{"formula": "Ba7TiTa16O48", "sg": "P-31m", "xc": "ML-r2SCAN", "r2SCAN gap without the coupling [eV]": 1.08}
{"formula": "ZrNp7TiMn7Tl14O46", "sg": "P-1", "xc": "ML-r2SCAN", "r2SCAN gap without the coupling [eV]": 0.59}
{"formula": "AgHg(BiF4)F2", "sg": "P-62c", "xc": "ML-r2SCAN", "r2SCAN gap without the coupling [eV]": 2.30}
{"formula": "RbLiHfF6", "sg": "P-31c", "xc": "ML-r2SCAN", "r2SCAN gap without the coupling [eV]": 8.10}